Surrogate-model predictions

estimated r2SCAN+rVV10 run on tetragonal CoSn2 (101)/hexagonal La (0001) interface finished: work of separation W_sep = 2.51 J/m²
estimated r2SCAN+rVV10 run on Os (0001)/LaScO3 (100) interface (remark: this method failed a lab check: a work of adhesion's change between two substrates) finished: work of separation W_sep = 1.65 J/m²
estimated r2SCAN+rVV10 run on hexagonal TiSe (10-10)/orthorhombic Cu3Sn (001) interface finished: work of separation W_sep = 0.96 J/m²
estimated r2SCAN+rVV10 run on fcc Ni (110)/bcc Mo (100) interface finished: work of separation W_sep = 4.51 J/m²
estimated r2SCAN+rVV10 run on Fm-3m ThSe(100) on Pm-3m TbZn(111) finished: work of separation W_sep = 1.7 J/m²
estimated r2SCAN+rVV10 run on orthorhombic HfSi (210)/tetragonal Pd4Se (001) interface finished: work of separation W_sep = 4.2 J/m²
estimated r2SCAN+rVV10 run on orthorhombic BaAg2 (011)/hexagonal Cr2AlC (0001) interface finished: work of separation W_sep = 2.06 J/m²
estimated r2SCAN+rVV10 run on hexagonal Ti (0001)/orthorhombic Cu2GeTe3 (010) interface finished: work of separation W_sep = 2.44 J/m²
estimated r2SCAN+rVV10 run on R-3m Sb2Te3(0001) on R-3m Al4C3(0001) finished: work of separation W_sep = 0.38 J/m²
estimated r2SCAN+rVV10 run on bcc Ta (110)/hexagonal MgTe (11-20) interface (remark: this method failed a lab check: work of separation) finished: work of separation W_sep = 1.59 J/m²
estimated r2SCAN+rVV10 run on P4/mbm Ta3B2(111) on C2/m AlWO4(20-1) (remark: this method failed a lab check: work of separation) finished: work of separation W_sep = 1.94 J/m²
estimated r2SCAN+rVV10 run on Fm-3m Ir(110) on P6/mmm LaCu2(0001) finished: work of separation W_sep = 4.72 J/m²
estimated r2SCAN+rVV10 run on Cmcm CaSO4(001) on I41/amd YPO4(100) finished: work of separation W_sep = 0.58 J/m²
estimated r2SCAN+rVV10 run on tetragonal Rb2CaH4 (001)/orthorhombic Si2CN4 (100) interface finished: work of separation W_sep = 0.98 J/m²
estimated r2SCAN+rVV10 run on rhombohedral KLaO2 (10-14)/spinel MgIn2S4 (100) interface finished: work of separation W_sep = 0.73 J/m²
estimated r2SCAN+rVV10 run on hexagonal Nb3Se4 (11-20)/tetragonal BaHI (001) interface (remark: this method failed a lab check: work of separation) finished: work of separation W_sep = 0.16 J/m²
estimated r2SCAN+rVV10 run on I-42d CuAlS2(110) on Fm-3m GeTe(110) finished: work of separation W_sep = 0.37 J/m²
estimated r2SCAN+rVV10 run on Pm-3m Ni3Si(100) on Cmcm Hf3AlN(010) finished: work of separation W_sep = 5.13 J/m²
estimated r2SCAN+rVV10 run on tetragonal MoSi2 (101)/cubic CoSi2 (111) interface finished: work of separation W_sep = 2.83 J/m²
estimated r2SCAN+rVV10 run on I41/amd NbBO4(100) on R-3m RbNdO2(0001) finished: work of separation W_sep = 0.6 J/m²
estimated r2SCAN+rVV10 run on Fd-3m LaRu2(111) on C2/m NbSb2(10-1) finished: work of separation W_sep = 2.24 J/m²
estimated r2SCAN+rVV10 run on orthorhombic Nb5B6 (010)/hexagonal AlN (10-10) interface (remark: this method failed a lab check: work of separation) finished: work of separation W_sep = 2.92 J/m²
estimated r2SCAN+rVV10 run on cubic LuMg (100)/tetragonal MgSiAs2 (101) interface (remark: this method failed a lab check: work of separation) finished: work of separation W_sep = 2.79 J/m²
estimated r2SCAN+rVV10 run on orthorhombic Ir3Si4 (100)/bcc Na (110) interface finished: work of separation W_sep = 1.51 J/m²